Surrogate-model predictions

{"formula": "alpha-Al2O3", "sg": "R-3c", "case": "nitrogen interstitial neighboring substitutional yttrium on the aluminum site", "xc": "ML-predicted HSE06", "Eb (energy cost of separating the pair) for (Y_Al–N_i)²⁺ formed from Y_Al⁰ + N_i²⁺ [eV]": 0.35}